formula	theory	remark	ε_s
Hf0.84Si0.14Al0.02O1.99 glass	ML-r²SCAN	a learned potential made the glass	16.2